Q: What does ML-r²SCAN with HSE06 band edges give for a native zinc interstitial in monoclinic zinc metaphosphate (C2/c) (under the most favorable growth conditions for the defect) (remark: further charges may be stable)?
A: The formation energy for EF in the middle of the band gap is 1.60 eV.

Task: estimate the ML model of the study of a defect (r²SCAN, against HSE06's band edges) result for calcium at an interstitial site in monoclinic yttrium disilicate (C2/m) (remark: further charges may be stable).
Answer: energy of formation of the defect with the Fermi energy at the gap centre, in the growth limit that favours it 1.22 eV

Q: What does an ML model of the study of a defect (r²SCAN, against HSE06's band edges) give for Sn on Bi's site in Bi14O20(SO4) (Cm) (remark: further charges may be stable)?
A: The energy of formation of the defect with the Fermi energy at the gap centre, in the growth limit that favours it is 1.25 eV.

Q: What does an ML model of the study of a defect (r²SCAN+rVV10, against HSE06's band edges, with one trapped carrier's self-interaction removed) give for a cobalt-on-aluminum substitution in tetragonal cadmium aluminum selenide (I-4) (remark: further charges may be stable)?
A: The energy of formation of the defect with the Fermi energy at the gap centre, in the growth limit that favours it is 0.61 eV.

Task: estimate the ML-r²SCAN with HSE06 band edges result for Li on Zn's site in ZnIn2SnP4 (I-42m) (in the growth that favours it most) (remark: further charges may be stable).
Answer: formation energy for EF in the middle of the band gap 0.44 eV

Task: estimate the ML-r²SCAN with HSE06 band edges result for Sn on Ge's site in SnGe3O8 (Immm) (in the growth that favours it most) (remark: further charges may be stable).
Answer: formation energy for EF in the middle of the band gap 0.13 eV

Task: estimate the ML-r²SCAN with HSE06 band edges result for Fe on Ge's site in Bi4Ge3O12 (I-43d) (in the growth that favours it most) (remark: further charges may be stable).
Answer: formation energy for EF in the middle of the band gap 0.15 eV

Q: What does an ML model of the study of a defect (r²SCAN, against HSE06's band edges, with one trapped carrier's self-interaction removed) give for a mercury-on-gallium substitution in trigonal GaGeO3 (P-31m) (remark: further charges may be stable)?
A: The energy of formation of the defect with the Fermi energy at the gap centre, in the growth limit that favours it is 3.98 eV.

Task: estimate the ML-r²SCAN with HSE06 band edges result for a magnesium-on-gallium substitution in tetragonal ZnGa2SiAs4 (I-42m) (under the most favorable growth conditions for the defect) (remark: further charges may be stable).
Answer: formation energy for EF in the middle of the band gap 0.18 eV

Task: estimate the ML-r²SCAN with HSE06 band edges result for a sulfur-on-fluorine substitution in monoclinic MgAu2F8 (P2_1/c) (under the most favorable growth conditions for the defect) (remark: further charges may be stable).
Answer: formation energy for EF in the middle of the band gap 5.71 eV

Task: estimate the ML-r²SCAN+rVV10 with HSE06 band edges result for a native selenium interstitial in monoclinic Na3BSe3 (P2_1/m) (under the most favorable growth conditions for the defect) (remark: further charges may be stable).
Answer: formation energy for EF in the middle of the band gap 0.71 eV

Q: What does an ML model of the study of a defect (r²SCAN, against HSE06's band edges) give for copper at an interstitial site in rhombohedral BBiO3 (R3c) (remark: further charges may be stable)?
A: The energy of formation of the defect with the Fermi energy at the gap centre, in the growth limit that favours it is 1.90 eV.

Q: What does ML-r²SCAN with HSE06 band edges give for antisite selenium on the oxygen sublattice in tetragonal Cd2SeO (P-4m2) (under the most favorable growth conditions for the defect) (remark: further charges may be stable)?
A: The formation energy for EF in the middle of the band gap is 0.21 eV.

Q: What does ML-r²SCAN with HSE06 band edges give for an aluminum-on-manganese substitution in tetragonal Be2Mn3SeS4 (I-4m2) (under the most favorable growth conditions for the defect) (remark: further charges may be stable)?
A: The formation energy for EF in the middle of the band gap is 0.32 eV.

Q: What does ML-r²SCAN with HSE06 band edges give for Cu on Zn's site in AgZn2GaSe4 (I-42m) (in the growth that favours it most) (remark: further charges may be stable)?
A: The formation energy for EF in the middle of the band gap is 0.15 eV.

Q: What does ML-r²SCAN+rVV10 with HSE06 band edges give for antisite selenium on the germanium sublattice in tetragonal KPrGeSe4 (I-4) (under the most favorable growth conditions for the defect) (remark: further charges may be stable)?
A: The formation energy for EF in the middle of the band gap is 1.52 eV.

Task: estimate the ML-r²SCAN with HSE06 band edges result for an oxygen-on-fluorine substitution in orthorhombic Ba3HfF10 (Cmcm) (under the most favorable growth conditions for the defect) (remark: further charges may be stable).
Answer: formation energy for EF in the middle of the band gap 1.31 eV

Q: What does an ML model of the study of a defect (r²SCAN+rVV10, against HSE06's band edges) give for interstitial S in Li8Cd4SnGe3Te12S4 (P-1) (remark: further charges may be stable)?
A: The energy of formation of the defect with the Fermi energy at the gap centre, in the growth limit that favours it is 1.33 eV.

Task: estimate the ML-r²SCAN with HSE06 band edges result for Si on As's site in AlAsO4 (P3121) (in the growth that favours it most) (remark: further charges may be stable).
Answer: formation energy for EF in the middle of the band gap 1.25 eV

Q: What does ML-r²SCAN with HSE06 band edges give for interstitial In in BiCuW2O8 (P-1) (in the growth that favours it most) (remark: further charges may be stable)?
A: The formation energy for EF in the middle of the band gap is 3.19 eV.

Task: estimate the ML-r²SCAN with HSE06 band edges result for a cadmium-on-magnesium substitution in trigonal SrMg2S3 (P-3m1) (under the most favorable growth conditions for the defect) (remark: further charges may be stable).
Answer: formation energy for EF in the middle of the band gap 0.15 eV

Task: estimate the ML-r²SCAN with HSE06 band edges result for a native bismuth interstitial in cubic La3BiO6 (Ia-3) (under the most favorable growth conditions for the defect) (remark: further charges may be stable).
Answer: formation energy for EF in the middle of the band gap 3.02 eV

Task: estimate the ML-r²SCAN with HSE06 band edges result for hydrogen at an interstitial site in monoclinic ordered ZnGeSb0.5As1.5 (C2) (under the most favorable growth conditions for the defect) (remark: further charges may be stable).
Answer: formation energy for EF in the middle of the band gap 1.65 eV

Task: estimate the ML-r²SCAN with HSE06 band edges result for a chlorine-on-oxygen substitution in orthorhombic zinc gallate (Imma) (under the most favorable growth conditions for the defect) (remark: further charges may be stable).
Answer: formation energy for EF in the middle of the band gap 1.03 eV